Estimates for ideal, clean interfaces

I4/mmm NbGa3(001) on Pm-3m K3AuO(110)
functional: ML-estimated r2SCAN+rVV10
remark: this method failed a lab check: work of separation
work of separation: 0.5 J/m²